Estimates, from a fitted model

Columns: ML-estimated lattice thermal conductivity [W/(m K)]; ML-estimated Debye temperature [K]; ML-estimated ΔH_f [eV/atom]; ML-estimated average atomic volume [Å³]; ML-estimated bulk modulus [GPa]
MoAlRu<sub>2</sub> = 10.2 436 -0.39 14.0 262
GdMg<sub>2</sub>Sb<sub>2</sub> = 4.26 250 -0.80 28 44.2
CrSb<sub>2</sub>Fe<sub>2</sub> = 2.85 284 -0.04 16.8 82